Surrogate-model predictions for possibly hypothetical materials.

crystal; space group; system; theory; remark; result
LiZr2O4F; Cmcm; (001) surface; ML-r2SCAN; -; ionization potential 6.75 eV
rhombohedral CaTi7C4N4(11-20) slab; R3m; -; ML-RPBE; -; adsorption energy of H by RPBE -0.76 eV
zinc oxide/In0.1875Ga0.8125N, strained to Al0.1875Ga0.8125N (10−10); -; -; ML-HSE06 with spin–orbit coupling; this method failed a lab check; electron barrier from the first layer into the second -0.14 eV
RbCuTe; C2/m; (100) surface, from the bulk band edges; ML-r2SCAN; -; ionization potential 2.29 eV
Hg3Cd5As4Br4; Pmm2; -; ML-HSE06; -; electronic permittivity 6.09
tetragonal Li2Ba5In9; P4/nmm; v_Ba⁰ defect, Ba-rich conditions; ML-r2SCAN; -; formation energy 2.03 eV
In0.125Ga0.875As0.1875Sb0.8125/Al0.5Ga0.5Sb, strained to AlAs0.1875Sb0.8125 (001); -; -; ML-HSE06 with spin–orbit coupling; this method failed a lab check; hole barrier from the first layer into the second 0.13 eV
ZrB2 on InAlAs2(001); -; -; ML-r2SCAN; -; interface energy 1.62 J/m²
hexagonal Co2GaAlO6; P63/mcm; -; ML-r2SCAN+U; -; formation energy -1.94 eV/atom
amorphous S36Sb46Si18; -; -; ML-r2SCAN with HSE06's shift; "a learned potential made the glass; this method failed a lab check"; estimated Tauc gap 0.65 eV
BaY2(SeO3)4; P-1; -; ML-r2SCAN; without LO-TO splitting; highest zone-center phonon 874 cm-1
orthorhombic Ca3Te2Se; Pmm2; -; ML-r2SCAN+rVV10; -; formation energy -1.95 eV/atom
interface between crystalline Ru3Pt and amorphous hafnium oxide; -; -; ML-r2SCAN; a learned potential made the glass; unrelaxed work of separation 1.49 J/m²
indium triphosphide/3C-SiC(100) stack; -; -; ML-r2SCAN; -; interface energy 1.60 J/m²
orthorhombic Ge4Bi21As7; Cmmm; -; ML-r2SCAN; -; mean linear thermal expansion at 300 K 13.9 ppm/K
a-(Ga2O3)0.603(GeO2)0.347(Al2O3)0.05; -; -; ML-r2SCAN; a learned potential made the glass; static dielectric constant 10.5
orthorhombic Zr4SiB7; Cmcm; -; ML-PBEsol; -; bulk modulus 225 GPa
R-3m PdCoO2(01-12) on R3m MoS2(0001); -; -; ML-r2SCAN+rVV10; this method failed a lab check; work of separation 0.63 J/m²
CdSnP2; I-42d; (102) surface; an ML model of the study of adsorption in HSE06+D4 (starting from r2SCAN's structures); -; adsorption energy of CO by HSE06+D4 -0.46 eV
a-Ge11S89 (at.%); -; -; ML-r2SCAN+rVV10; a learned potential made the glass; density 2.23 g/cm³
rhombohedral GaTi3Si3O12N; R3; -; ML-r2SCAN; -; electronic permittivity 4.27
monoclinic Cu2Al2TeSe3; C2; v_Te defect; ML-r2SCAN with HSE06 band edges; further charges may be stable; transition level above valence band (0/-1) 1.44 eV
ZrIr3/β-Ga2O3(100) stack; -; -; ML-r2SCAN; -; interface energy 0.39 J/m²
AuIn2(111)/ML bismuth oxychloride contact; -; -; ML-r2SCAN+rVV10; -; unrelaxed work of separation 0.27 J/m²